Surrogate-model predictions

Calculations on a Si vacancy defect next to interstitial vanadium in 4H-silicon carbide with surrogate HSE06 yield a binding energy of the complex for (Vac_Si-vanadium_i)^2- formed from Vac_Si^2- + vanadium_i^0 (isolated defects minus complex) of 4.88 eV. With ML-estimated HSE06, we obtain for Ba on Hf's site next to interstitial vanadium (V, which isn't a vacancy) in monoclinic HfO2 (P21/c) (remark: shallow levels aren't counted) a (−/2−) double acceptor level above the valence band of 4.5 eV.